{"formula": "Ba5Si3O11", "sg": "P-1, triclinic", "case": "Li at the Ba position", "xc": "ML-DD-RSH-CAM", "remark": "further charges may be stable", "transition level below conduction band (+1/0) [eV]": 6.01}
{"formula": "GaCuO2", "sg": "R-3m, rhombohedral", "case": "H interstitial defect", "xc": "ML-DD-RSH-CAM", "remark": "further charges may be stable", "transition level below conduction band (+1/0) [eV]": 1.89}
{"formula": "antifluorite Mg2C", "case": "Al at the Mg position", "xc": "ML-r²SCAN with HSE06 band edges", "remark": "further charges may be stable", "transition level below conduction band (+1/0) [eV]": 0.02}
{"formula": "Al2TiO5", "sg": "Cmcm", "case": "F on O's site", "xc": "ML-r²SCAN with HSE06 band edges", "remark": "further charges may be stable", "transition level below conduction band (+1/0) [eV]": 0.99}
{"formula": "VRbO3", "sg": "C2/m, monoclinic", "case": "O interstitial", "xc": "ML-HSE06 hybrid DFT", "remark": "further charges may be stable", "transition level below conduction band (+1/0) [eV]": 3.12}
{"formula": "LaScO3", "sg": "Pnma", "case": "Zr on La's site", "xc": "ML-r²SCAN with HSE06 band edges", "remark": "further charges may be stable", "transition level below conduction band (+1/0) [eV]": 0.89}
{"formula": "InScK2O4", "sg": "P-3m1, trigonal", "case": "Sn at the In position", "xc": "ML-HSE06 hybrid DFT", "remark": "further charges may be stable", "transition level below conduction band (+1/0) [eV]": 0.37}
{"formula": "BeSiAsP", "sg": "Cc, monoclinic", "case": "Ge at the P position", "xc": "ML-HSE06 hybrid DFT", "remark": "further charges may be stable", "transition level below conduction band (+1/0) [eV]": 1.66}
{"formula": "anti-Ruddlesden–Popper Bi2Ca4O", "case": "N at the Bi position", "xc": "ML-HSE06 hybrid DFT", "remark": "further charges may be stable", "transition level below conduction band (+1/0) [eV]": 1.50}
{"formula": "ZnHg3S4", "sg": "P-43m, cubic", "case": "Cu interstitial defect", "xc": "ML-DD-RSH-CAM", "remark": "further charges may be stable", "transition level below conduction band (+1/0) [eV]": 0.00}
{"formula": "MgAgYF6", "sg": "P42nm, tetragonal", "case": "Ni at the Y position", "xc": "ML-HSE06 hybrid DFT", "remark": "further charges may be stable", "transition level below conduction band (+1/0) [eV]": 4.55}
{"formula": "Zn2HgMgO4", "sg": "I-42m, tetragonal", "case": "Fe at the Mg position", "xc": "ML-HSE06 hybrid DFT", "remark": "further charges may be stable", "transition level below conduction band (+1/0) [eV]": 0.20}
{"formula": "HfSnCd2As4", "sg": "I-4, tetragonal", "case": "As vacancy", "xc": "ML-HSE06 hybrid DFT", "remark": "further charges may be stable", "transition level below conduction band (+1/0) [eV]": 0.47}
{"formula": "MgCsF3", "sg": "Pm-3m, cubic", "case": "vanadium at the Mg position", "xc": "ML-HSE06 hybrid DFT", "remark": "further charges may be stable", "transition level below conduction band (+1/0) [eV]": 4.09}
{"formula": "Cu2Sr4O7", "sg": "P21/c, monoclinic", "case": "Cl at the O position", "xc": "ML-r²SCAN with HSE06 band edges", "remark": "further charges may be stable", "transition level below conduction band (+1/0) [eV]": 0.86}
{"formula": "ZnCd7Te8", "sg": "F-43m, cubic", "case": "Al at the Zn position", "xc": "ML-HSE06 hybrid DFT", "remark": "further charges may be stable", "transition level below conduction band (+1/0) [eV]": 0.00}
{"formula": "BaAu2O4", "sg": "I41/a", "case": "N on O's site", "xc": "ML-r²SCAN with HSE06 band edges", "remark": "further charges may be stable", "transition level below conduction band (+1/0) [eV]": 2.69}
{"formula": "SrBa2As4", "sg": "Fdd2, orthorhombic", "case": "Te at the As position", "xc": "ML-DD-RSH-CAM", "remark": "further charges may be stable", "transition level below conduction band (+1/0) [eV]": 0.61}
{"formula": "Cu2BaO2", "sg": "I41/amd, tetragonal", "case": "H interstitial defect", "xc": "ML-r²SCAN with HSE06 band edges", "remark": "further charges may be stable", "transition level below conduction band (+1/0) [eV]": 0.88}
{"formula": "Al3ScC3", "sg": "P63/mmc, hexagonal", "case": "N at the C position", "xc": "ML-r²SCAN with HSE06 band edges", "remark": "further charges may be stable", "transition level below conduction band (+1/0) [eV]": 0.00}
{"formula": "Cd2HgO3", "sg": "R-3m, rhombohedral", "case": "La at the Hg position", "xc": "ML-r²SCAN with HSE06 band edges", "remark": "further charges may be stable", "transition level below conduction band (+1/0) [eV]": 0.01}
{"formula": "SnCaSe3", "sg": "Pnma, orthorhombic", "case": "La at the Ca position", "xc": "ML-HSE06 hybrid DFT", "remark": "further charges may be stable", "transition level below conduction band (+1/0) [eV]": 0.00}
{"formula": "Zn6TeSe4S", "sg": "Cm, monoclinic", "case": "Y at the Zn position", "xc": "ML-HSE06 hybrid DFT", "remark": "further charges may be stable", "transition level below conduction band (+1/0) [eV]": 0.02}
{"formula": "eulytite-type Bi4Ge3O12", "case": "F at the O position", "xc": "ML-HSE06 hybrid DFT", "remark": "further charges may be stable", "transition level below conduction band (+1/0) [eV]": 1.78}
{"formula": "Zr3N4", "sg": "I-43d, cubic", "case": "H interstitial defect", "xc": "ML-r²SCAN with HSE06 band edges", "remark": "further charges may be stable", "transition level below conduction band (+1/0) [eV]": 0.00}
{"formula": "Ca2MgB2O6", "sg": "R-3m, rhombohedral", "case": "Fe at the Ca position", "xc": "ML-r²SCAN with HSE06 band edges", "remark": "further charges may be stable", "transition level below conduction band (+1/0) [eV]": 4.28}
{"formula": "Sr6CaHfB6O18", "sg": "R-3, rhombohedral", "case": "F at the O position", "xc": "ML-r²SCAN with HSE06 band edges", "remark": "further charges may be stable", "transition level below conduction band (+1/0) [eV]": 1.31}
{"formula": "Ir2CuKS4", "sg": "P-3m1, trigonal", "case": "S interstitial", "xc": "ML-r²SCAN with HSE06 band edges", "remark": "further charges may be stable", "transition level below conduction band (+1/0) [eV]": 1.66}
{"formula": "CeO2", "sg": "Fm-3m, cubic", "case": "Fe at the Ce position", "xc": "ML-r²SCAN with HSE06 band edges", "remark": "further charges may be stable", "transition level below conduction band (+1/0) [eV]": 2.50}
{"formula": "MgY2Se4", "sg": "Fd-3m, cubic", "case": "Lu at the Mg position", "xc": "ML-HSE06 hybrid DFT", "remark": "further charges may be stable", "transition level below conduction band (+1/0) [eV]": 0.03}
{"formula": "NbLi4CsO5", "sg": "P-1, triclinic", "case": "Ba at the Cs position", "xc": "ML-r²SCAN with HSE06 band edges", "remark": "further charges may be stable", "transition level below conduction band (+1/0) [eV]": 0.97}
{"formula": "ZrCaSi2O7", "sg": "C2, monoclinic", "case": "S at the Si position", "xc": "ML-r²SCAN with HSE06 band edges", "remark": "further charges may be stable", "transition level below conduction band (+1/0) [eV]": 3.60}